Estimates, from a fitted model

Slide 4: GaN0.0728C0.8372 at a glance
ML-estimated elastic constant C44: 12.9 GPa
Slide 4: Li5Ta3O10 at a glance
ML-estimated elastic constant C44: 38.8 GPa
Slide 4: B2CCo2Dy at a glance
ML-estimated elastic constant C44: 65 GPa
Slide 4: Zn0.81Cu0.19Al2O4 at a glance
ML-estimated elastic constant C44: 144 GPa